This document contains no calculations or measurements, only machine-learned estimates of what each named method would give. Some random noise has been added.

Question: For one W atom in an interstitial position at an interface site in the Pd2Ge/Si(111) stack (remark: an idealized interface), what is the minimum segregation energy (interface minus semiconductor interior, at the most favourable site) in ML-r2SCAN? Answer: about -1.7 eV.
The dopant segregation energy for Mg on a host lattice site located at the Si(111)/PdGa boundary (remark: an idealized interface), according to ML-r2SCAN, is -2.8 eV.
Question: For S at an interstitial site at the buried interface of NiGe (MnP type)-covered Ge(001) (remark: an idealized interface), what is the segregation energy (energy change on moving the dopant from inside the semiconductor to its most stable interface site) in ML-r2SCAN? Answer: -1.2 eV.
Turning to an extra Ta atom between lattice sites at the interface between amorphous Hf0.9Si0.1O1.45N0.36 and SiGe(001) (remark: an idealized interface; a learned potential made the glass), the ML-r2SCAN bulk-to-interface transfer energy (dopant energy at the best interface site minus that in the semiconductor) amounts to -3.7 eV.
For a system consisting of the Ge_Si substitutional defect at the interface of HfGe2 on Si(110) (remark: an idealized interface), the ML-r2SCAN bulk-to-interface segregation energy is -0.5 eV.
For a system consisting of interstitial Zr at the WSi2 (MoSi2 type)/Ge(001) interface (remark: an idealized interface), the ML-r2SCAN segregation energy is -3.2 eV.
The interfacial segregation energy for one S atom in place of a host Si atom at the boundary between SiGe(001) and a film of amorphous Al0.6Hf0.4O1.7 (remark: an idealized interface; a learned potential made the glass), according to ML-r2SCAN, is -1.3 eV.
The ML-r2SCAN value of the segregation energy (final minus initial energy as the dopant leaves the semiconductor interior for the best interface site) for substitutional As located at the Si(111)/Pt boundary (remark: an idealized interface) is -0.77 eV.
The dopant segregation energy (positive if the dopant prefers the semiconductor interior to every interface site) for Sb on a host lattice site at the plane of contact between LaB6 and Si(111) (remark: an idealized interface), according to ML-r2SCAN, is -0.9 eV.
For C occupying one Ge site at the junction of PdSi (MnP type) and Ge(001) (remark: an idealized interface), the ML-r2SCAN segregation energy (dopant energy at the best interface site minus that inside the semiconductor) is about -0.6 eV.
The ML-r2SCAN prediction for the interface segregation energy (lowest-energy interface site minus semiconductor bulk site) of interstitial Cu at an interface site in the Au (fcc)/Si(111) stack (remark: an idealized interface) is -1.3 eV.
